## trigonal Ti2Nb12Al15V4 (P-3m1, #164)
ML-r2SCAN meta-GGA results
worst-axis resistivity scaling figure of merit ρ0 × λ: 34.5 ×10⁻¹⁶ Ω m²